ML-r²SCAN gives Cu2Ga3Al4KTeS11 (#2) a hole mass of 3.8 m_e.
ML-r2SCAN+rVV10 gives In2TeS4 (Cm) a hole mass of 1.23 m_e.
ML-r²SCAN predicts that BaCd2O3 (Imma) has a hole mass of 0.87 m_e.
ML-HSE06 with spin-orbit coupling where it matters, averaged at 300 K, over all directions gives Sn2Tl2S3 (#15) a mean hole mass in HSE06 of 0.52 mₑ.
ML-r²SCAN gives RbLi2Ga2B3O9 (#13) a hole mass of 9.6 m_e.
ML-r2SCAN+rVV10 predicts that IrTi2Cl7 (#15) has a hole mass of 7.8 m_e.
ML-r2SCAN+U gives MoCoMg2O6 (#14) a hole mass of 5.9 m_e.
ML-r2SCAN+rVV10 gives Mg14SnTe16 (Cm) a hole mass of 1.12 m_e.
ML-r²SCAN gives MgFeAl2Cr2O8 (Imm2) a hole mass of 17.0 m_e.
ML-r2SCAN+rVV10 gives Cs4Pa2GeI4O18 (Cmcm) a hole mass of 4.2 m_e.
ML-r2SCAN+rVV10 predicts that RbLiN2H4 (#62) has a hole mass of 2.89 m_e.
ML-r2SCAN+rVV10 predicts that CdN2H6Cl2 (#35) has a hole mass of 2.02 m_e.
ML-r2SCAN+rVV10 predicts that Cs2AsCl5 (#156) has a hole mass of 2.19 m_e.
ML-r2SCAN+U, averaged at 300 K gives CoFe2TcO6 (R3) a mean hole mass of 4.7 mₑ.
ML-r2SCAN+U gives KMnAs2O8 (#2) a hole mass of 5.0 m_e.
ML-r2SCAN+U predicts that ScIn2VO8 (Cmmm) has a hole mass of 1.86 m_e.
ML-r2SCAN+rVV10 gives Bi5NaS8 (#216) a hole mass of 2.23 m_e.
ML-r2SCAN+U gives LiLa2Ti4TeO13 (I-4) a hole mass of 8.7 m_e.
ML-r2SCAN+rVV10 predicts that Ba3NpS7 (Imm2) has a hole mass of 3.4 m_e.
ML-r2SCAN+rVV10 gives Rb3VS4 (Pnma) a hole mass of 3.3 m_e.
ML-r2SCAN+rVV10 gives Ga2CdGeAs4 (#121) a hole mass of 0.33 m_e.
ML-r2SCAN+rVV10 gives ZnGa2Se2S2 (C2) a hole mass of 0.68 m_e.
ML-r²SCAN gives TiCaRaO4 (#107) a hole mass of 1.92 m_e.
ML-r2SCAN+rVV10 gives C7H6GeN4 (#6) a hole mass of 4.2 m_e.